Estimated by a model fitted to DFT

With ML-predicted HSE06, we obtain for substitutional Na on the Ga site in the first coordination shell of Ca on the Ga sublattice in wurtzite GaN a binding energy evaluated at the valence band's top of 0.98 eV.

Calculations on Sc on Hf's site next to interstitial Fe in HfO2 (space group Pca21) with ML-estimated HSE06 yield a charge-conserving binding energy for Sc_Hf(-1) + Fe_i(0) → Sc_Hf–Fe_i(-1) of 0.19 eV.